RuO3In4 (Im-3m) by ML-r2SCAN+rVV10 -> bulk modulus B_0 141 GPa